* Al-terminated LiAlO2(101)–NiAl(110) interface: ML-r²SCAN+rVV10 with HSE06 band edges Schottky barrier Φn 2.90 eV
* CaTiO3(001)–Al(001) interface: ML-r²SCAN+rVV10 with HSE06 band edges Schottky barrier Φn 0.00 eV
* BAs(110)–CuZn(110) interface: ML-r²SCAN+rVV10 with HSE06 band edges Schottky barrier Φn 1.51 eV
* quartz-structured GeO2(0001)–Pt(111) interface: ML-r²SCAN+rVV10 with HSE06 band edges Schottky barrier Φn 1.16 eV
* GaPO4(01−12)–In(101) interface: ML-r²SCAN+rVV10 with HSE06 band edges Schottky barrier Φn 2.28 eV
* Ca-terminated CaZrO3(010)–AgMg(110) interface: ML-r²SCAN+rVV10 with HSE06 band edges Schottky barrier Φn 1.58 eV
* β-silicon nitride-structured Si3N4(10−10)–Zr(0001) interface: ML-r²SCAN+rVV10 with HSE06 band edges Schottky barrier Φn 2.95 eV
* β-gallia-structured Ga2O3(010)–Tl(0001) interface: ML-r²SCAN+rVV10 with HSE06 band edges Schottky barrier Φn 1.15 eV
* SrHfO3(001)–Cu3Au(111) interface: ML-r²SCAN+rVV10 with HSE06 band edges Schottky barrier Φn 2.31 eV
* Ta2O5(110)–Hf(0001) interface: ML-r²SCAN+rVV10 with HSE06 band edges Schottky barrier Φn 0.58 eV
* BaO(110)–CuAu(101) interface: ML-r²SCAN+rVV10 with HSE06 band edges Schottky barrier Φn 1.22 eV
* Sr-terminated SrHfO3(010)–Zn(0001) interface: ML-r²SCAN+rVV10 with HSE06 band edges Schottky barrier Φn 2.36 eV
* Cr(110) on BaO(110) (rock salt structure): ML-r²SCAN+rVV10 with HSE06 band edges Schottky barrier Φn -0.07 eV
* AlPO4(10−12)–Al(001) interface: ML-r²SCAN+rVV10 with HSE06 band edges Schottky barrier Φn 2.32 eV
* Bi2O3(010)–Sn(100) interface: ML-r²SCAN+rVV10 with HSE06 band edges Schottky barrier Φn 1.03 eV
* Ni(111) on SrF2(110) (fluorite structure): ML-r²SCAN+rVV10 with HSE06 band edges Schottky barrier Φn 3.96 eV
* Ga(010) on PbF2(111) (fluorite structure): ML-r²SCAN+rVV10 with HSE06 band edges Schottky barrier Φn 2.12 eV
* Cr(110) on SiC(110) (zinc blende structure): ML-r²SCAN+rVV10 with HSE06 band edges Schottky barrier Φn 0.51 eV
* Ta3N5(110)–TiN(001) interface: ML-r²SCAN+rVV10 with HSE06 band edges Schottky barrier Φn 0.24 eV
* Ni(001) on KMgF3(110) (cubic perovskite structure): ML-r²SCAN+rVV10 with HSE06 band edges Schottky barrier Φn 3.37 eV
* Sc(0001) on YAlO3(100) (orthorhombic perovskite structure): ML-r²SCAN+rVV10 with HSE06 band edges Schottky barrier Φn 2.28 eV
* LaGaO3(010)–Sn(100) interface: ML-r²SCAN+rVV10 with HSE06 band edges Schottky barrier Φn 2.51 eV
* CeO2(110)–CuZn(110) interface: ML-r²SCAN+rVV10 with HSE06 band edges Schottky barrier Φn 0.89 eV
* Pb(111) on LiF(110) (rock salt structure): ML-r²SCAN+rVV10 with HSE06 band edges Schottky barrier Φn 5.95 eV